Estimates, from a fitted model

For each compound: ML-estimated Young's modulus [GPa]; ML-estimated volume per atom V₀ [Å^3]; ML-estimated characteristic Debye temperature [K]
Os0.9Au0.1 is 535 14.35 417
Nb0.07Pt0.93C is 180 12.43 296
Pd0.4Cu0.6 (Fm-3m) is 130 13.02 303
Ti0.37V0.63C (Fm-3m) is 480 9.62 915
Cr0.04W0.96 is 390 15.66 384
SmMn2Si1.49Ge0.51 is 180 16.79 417
Sb4Nb3 is 140 22.4 276
Nd0.8Ca4.2Ge4 is 80 25.9 317
Tl2Pb2O7 is 140 13.80 287
Ti0.92Ni1.08 is 120 13.50 322
Bi5Pd6 is 70 21.0 169
Ba3As2 is 40 36.7 175
Zr0.24Nb0.76C is 470 11.43 767
ZrZnSi2Ni2 is 220 13.90 447
La2Te3Cu9P7 is 100 18.20 282
Pr0.7La0.3 is 37 35.4 148
Ba2PN3 (C2/c) is 90 17.10 307
HfCrAs is 210 15.95 348
K5O8P2Rb is 43 16.65 324
Ge2LuRe2 is 190 17.04 279
B0.015C0.957N0.06Si is 390 10.57 1032
Ti0.54Nb0.46C is 503 10.66 841
HfNbCN is 460 11.30 587
In4S3 is 50 25.3 225
Ta2S4O13 is 47 14.54 262
Mn2GaB2 is 230 9.61 564
Cd0.94Be0.06Se is 45 27.2 187
YbB2N2 is 230 10.51 535
Hf3AlN is 240 16.69 342
Ti6FeSiC4 is 320 11.69 704
Sm3PdC is 80 23.4 220
V6Ru7 is 230 13.59 402